compound  symmetry  theory  reflectivity at 633 nm [%]
Sc2Y3Ba  #194  ML-r²SCAN  54.2
SrNi5Si3  #63  ML-r²SCAN  58.7
Pr2Ni3P4  P-4m2  ML-r²SCAN  44.5
Ca2Pd4Ga  #12  ML-r²SCAN  54.1
AsNi2Zn3  P-42m  ML-r²SCAN  56.3
Hf2Ni5B4  #12  ML-r²SCAN  55.1
YCaPd2As2  #164  ML-r²SCAN  42.7
Ba4Ti3Zn2Ga3N5  P-62m  ML-r²SCAN  42.4
Sr5Mg2Ag  #140  ML-r²SCAN  73.3
Rh3Ir2Pt4  #12  ML-r²SCAN  79.8
Y2RhNi3Al4  P-4m2  ML-r²SCAN  58.6
Co2Al3  #194  ML-r²SCAN  51.9